Values estimated by a neural network for known or invented materials (not simulated directly).

Task: estimate the ML-r²SCAN+rVV10 result for Ra4As2Se (Cmce).
Answer: electron effective mass 0.29 m_e

Task: estimate the ML-r²SCAN with hybrid band edges result for the GaN–P0.9Al0.1O1.5 interface (remark: a learned potential made the glass; this method failed a lab check).
Answer: electron barrier 4.69 eV

Q: What does ML-r²SCAN+rVV10 give for the (01-18) surface of Al2VS4 (R-3m)?
A: The surface energy is 0.59 J/m2.

Task: estimate the ML-r2SCAN meta-GGA result for YAg on CdTe(110).
Answer: interface energy -1.01 J/m²